At the ML-DFT (r2SCAN) level, the InP3/GaSb(110) interface shows a specific interfacial energy of 0.7 J/m².
According to ML-r2SCAN with hybrid band edges, GaN covered by Tm0.9B0.1O1.5 (remark: a learned potential made the glass; this method failed a lab check; 4f levels left out) has an electron barrier height of 1.6 eV.
At the ML-DD-RSH-CAM level, interstitial H in ScVO4 in Cmcm (remark: further charges may be stable) shows a (+/0) level relative to the valence band maximum of 3.2 eV.
According to ML-DFT (r2SCAN), the (0001) face of CoPdCu3Zn3 intermetallic in R3m has a vacuum work function of 4.6 eV.
According to ML-hybrid DFT (HSE06), Zn on Ge's site in Rb2ZnGeS4 in P4/mmm (remark: further charges may be stable) has a (+/0) level relative to the valence band maximum of 0.6 eV.
According to ML-DFT (r2SCAN), crystalline Mo3NbN4/SiO2 (remark: a learned potential made the glass) has an unrelaxed work of separation of 0.9 J/m².
According to ML-DFT (r2SCAN), the (10-14) face of lanthanum magnesium hydride (La3MgH6) in R-3m has a surface formation energy of 0.7 J/m².
At the ML-DFT (r2SCAN) level, the (2 1 1) face of HfTiMnIr intermetallic in F-43m shows a surface formation energy of 2.8 J/m².
At the ML model of a dielectric-dependent hybrid + SOC level, the SrHfO3/Sr0.5Pb0.5Sn0.5Ti0.5O3 heterojunction, coherently strained to (001)-oriented SrTiO3 (remark: this method failed a lab check) shows a conduction band lineup (Sr0.5Pb0.5Sn0.5Ti0.5O3 measured from SrHfO3) of -1.4 eV.
At the ML-hybrid DFT (HSE06) level, non-crystalline Si31.1Y6.4O44.4N18.1 (remark: a learned potential made the glass) shows an estimated electronic band gap taking tail states into account of 4.6 eV.
According to ML-DFT (r2SCAN), GaRu/Al2O3 (remark: a learned potential made the glass) has an unrelaxed work of separation of 0.8 J/m².
According to ML-HSE06 + SOC, the In0.125Al0.0625Ga0.8125As/In0.5Al0.5As0.5Sb0.5 heterojunction, coherently strained to (110)-oriented In0.625Ga0.375P (remark: this method failed a lab check) has a conduction band lineup (In0.5Al0.5As0.5Sb0.5 measured from In0.125Al0.0625Ga0.8125As) of 0.2 eV.
According to ML-r2SCAN+U+rVV10, Tl3MgCl5 in I4/mmm has a me* of 0.6 mₑ.
According to ML-RPBE, the (11-20) face of Re3Si24B2Ru8W9 in P31m has an adsorption energy of atomic sulfur at the GGA-RPBE level of -1.6 eV.
According to ML-r2SCAN+rVV10, non-crystalline lanthanum-nitrogen-hydrogen (42 at.% La, 20 at.% N and 38 at.% H, 2.353 g/cc) (remark: a learned potential made the glass) has a modulus of elasticity in tension of 71 GPa.
According to ML-HSE06+D3, MgCd4Te5 in R3m has an estimated electronic band gap of 1.8 eV.